melt-quenched amorphous Mg0.6La0.26Ge0.14O0.877N0.262 by ML-r²SCAN+rVV10 (remark: a learned potential made the glass) => density 4.47 g/cm³
Sr4Cu3O10 in I4/mmm, no. 139 by ML-r²SCAN => predicted band gap 0.00 eV
a-Al0.8Ca0.2S1.4/GaN interface by ML-r²SCAN with hybrid band edges (remark: a learned potential made the glass; this method failed a lab check) => electron barrier 1.96 eV
ZnAl3 in Pm-3m, no. 221, neutral Zn vacancy, Zn-rich limit by ML-r²SCAN => formation energy 0.37 eV
Hf8O15(101) surface in P1, no. 1, from the bulk band edges by ML-HSE06 => ionization potential 3.98 eV
1L-HfS2/Mo(100) interface by ML-r²SCAN+rVV10 => unrelaxed work of separation 2.70 J/m²
Ba3Sr3Ag2P4 in Amm2, no. 38, Ba vacancy (V_Ba) diffusion, ion charge: 2, path: the easiest by ML-HSE06 on a learned potential's paths => migration barrier 0.98 eV
melt-quenched amorphous (Y2O3)0.667(ZnO)0.2(GeO2)0.133 by ML-r²SCAN (remark: a learned potential made the glass) => static dielectric constant 17.5
CuBO2 in I-42d, N on O's site by ML-HSE06 (remark: further charges may be stable) => transition level above valence band (0/-1) 1.42 eV
1L-SnO/Ti3C2Cl2 interface by ML-r²SCAN+rVV10 => unrelaxed work of separation 0.19 J/m²
Y2Pt2Au in P4/nmm, no. 129 by ML-r²SCAN => shear modulus 31.6 GPa
Ti3MoGa4 in Pmn2_1, no. 31 by ML-r²SCAN => plasma frequency 2.18 eV
La(SeO3)Cl in P-1, no. 2 by ML-r²SCAN+rVV10 => hole mass 3.5 m_e
FeSc/a-Al2O3, with 2 interfacial O atoms per nm² by ML-r²SCAN (remark: a learned potential made the glass; this method failed a lab check) => effective work function 3.36 eV
bilayer BiPd2 by ML-r²SCAN+rVV10 (remark: this method failed a lab check) => work of separation 0.563 J/m²
tetragonal Sr3Ti2O7(001) with a tetragonal MoSi2(001) overlayer by ML-r²SCAN+rVV10 with HSE06 band edges (remark: this method failed a lab check) => electron barrier 0.22 eV
ZnSiP2 (zinc silicon diphosphide) in Pna2_1, no. 33, native P interstitial by ML-HSE06 (remark: further charges may be stable) => transition level above valence band (+1/0) 0.98 eV
Ta2Co12P7 in P-6, no. 174 by ML-r²SCAN => predicted band gap 0.00 eV
GaBiF6 in R-3, (01-12) surface by ML-r²SCAN+U => ionization potential 8.77 eV
CaTi3N4 in Pm-3m, no. 221 by ML-r²SCAN+rVV10 => shear modulus 183 GPa
Mg4Zn3CdTe4S4 in Cmc2_1, no. 36 by ML-HSE06 => electronic permittivity 5.31
β-Al0.5In0.5GaO3/β-Al0.5In0.25Ga1.25O3 heterostructure (substrate: β-Al0.75Ga1.25O3(001)) by an ML model of a dielectric-dependent hybrid + SOC (remark: this method failed a lab check) => electron barrier from the first layer into the second 0.29 eV
Bi3InTa4O16 in P1, no. 1 by ML-r²SCAN and HSE06 => static dielectric constant 49.2
Ti2NbGa in P42/mmc, (101) surface by ML-r²SCAN => work function 3.83 eV